compound & symmetry & case & theory & remark & result \\
\hline
SbAsTe$_2$S & P3m1, #156 & - & ML-r2SCAN+rVV10 & - & estimated VBM–CBM gap 0.6 eV \\
Y2Sc4Co6Te3 & Fm-3 & (201) surface & ML-r2SCAN meta-GGA & - & vacuum work function 3.4 eV \\
Hf(0001) on AlF3(11−20) (rhombohedral trifluoride structure) & - & - & ML-r2SCAN+rVV10 with HSE06 band edges & - & n-type SBH 3.0 eV \\
(010)-oriented niobium oxynitride surface & C2/m, #12 & from the bulk band edges & ML-HSE06 hybrid DFT & - & ionisation energy 7.0 eV \\
a-Be$_{0.6}$Hf$_{0.4}$O$_{1.7}$/ML WSe$_2$ & - & - & ML-r2SCAN with hybrid band edges & a learned potential made the glass; this method failed a lab check & conduction band offset (Be$_{0.6}$Hf$_{0.4}$O$_{1.7}$ relative to WSe$_2$) 2.0 eV \\
(110)-oriented CoNiSi$_2$ surface & Pmn2$_1$, #31 & - & an ML model of the study of adsorption in HSE06 (starting from r2SCAN's structures) & - & HSE06 ΔE$_{ads}$(S) -1.2 eV \\
amorphous Si$_{19.8}$La$_{16.2}$O$_{64}$ & - & - & ML-r2SCAN meta-GGA & a learned potential made the glass & formation energy E$_f$ -3.3 eV atom⁻¹ \\
rhombohedral NaInS$_2$(10$\bar{1}$4) deposited on cubic CdTe(110) & - & - & ML-r2SCAN+rVV10 with HSE06 band edges & - & VBO (NaInS$_2$ relative to CdTe) -1.2 eV \\
amorphous Ge35Sr33Y32 oxynitride with 25% N & - & - & an ML model of a learned potential & - & mass density 4.5 g/cm³ \\
amorphous SiO$_2$/HfO$_2$ with a mixed-oxide dipole layer (50% Ca, 50% Sc, 3.6×10¹⁴ cations/cm²) & - & - & ML-r2SCAN meta-GGA & a learned potential made the glass; this method failed a lab check; the HfO2 is largely crystalline & V$_{th}$ shift -0.52 V \\
amorphous Ti$_{20.4}$La$_{7.3}$Hf$_{6.9}$O$_{65.5}$ & - & - & ML-r2SCAN meta-GGA & a learned potential made the glass & static dielectric constant 26 \\
Pt(111)/KTaO$_3$(110) stack & - & - & ML-r2SCAN+rVV10 with HSE06 band edges & - & n-type SBH 0.3 eV \\